# Surrogate-model predictions for possibly hypothetical materials (not first-principles results)

HfCa3Si2O9 (#14), calcium vacancy defect (Vac_Ca), in the growth that favours it most / ML-r2SCAN with HSE06 band edges (remark: further charges may be stable) / energy of defect formation with the Fermi level at the gap centre 0.35 eV
ordered GeSe0.5S0.5 (#26), substitutional manganese on the germanium site (Mn_Ge), in the growth that favours it most / ML-r2SCAN+rVV10 with HSE06 band edges (remark: further charges may be stable) / energy of defect formation with the Fermi level at the gap centre 0.57 eV
Ga2AgAsSe2 (#119), arsenic vacancy defect (Vac_As), in the growth that favours it most / ML-r2SCAN+rVV10 with HSE06 band edges (remark: further charges may be stable) / energy of defect formation with the Fermi level at the gap centre 2.85 eV
MgSO4·H2O (C2/c), Br on O's site, in the growth that favours it most / ML-r2SCAN with HSE06 band edges (remark: further charges may be stable) / energy of defect formation with the Fermi level at the gap centre 2.89 eV
BaTi5O11 (P21/c), Y on Ba's site, in the growth that favours it most / ML-r2SCAN with HSE06 band edges (remark: further charges may be stable) / energy of defect formation with the Fermi level at the gap centre -0.63 eV
tellurium (#152), interstitial gold (Au_i) / an ML model of the study of a defect (r2SCAN+rVV10, against HSE06's band edges) (remark: further charges may be stable) / ΔE_f of the defect at midgap under optimal growth conditions for its formation 1.13 eV
Ti2BiKO6 (#99), potassium vacancy defect (Vac_K), in the growth that favours it most / ML-r2SCAN with HSE06 band edges (remark: further charges may be stable) / energy of defect formation with the Fermi level at the gap centre 0.42 eV
TiGeO4 (#65), substitutional aluminum on the titanium site (Al_Ti) / an ML model of the study of a defect (r2SCAN, against HSE06's band edges, with one trapped carrier's self-interaction removed) (remark: further charges may be stable) / ΔE_f of the defect at midgap under optimal growth conditions for its formation 0.42 eV